Formula	Space group	Method	V/N [A^3/atom]
YGe3Si2	Imma, no. 74	ML-r2SCAN	20.6
MoTiRaN4	P2_1/m, no. 11	ML-r2SCAN	17.2
Rb2HfO3	Cmcm	ML-r2SCAN+rVV10	18.8
Zn6Ca2Ba	P6/mmm, no. 191	ML-r2SCAN	23.9
Ta3Zr3MgSe5	Cm, no. 8	ML-r2SCAN	20.2
Hf5In2Te8	Cmmm, no. 65	ML-r2SCAN+rVV10	28.1
Al3CoCa2Ge4	P-4m2, no. 115	ML-r2SCAN	19.5
VRuSc3O9	P2_1, no. 4	ML-r2SCAN	10.8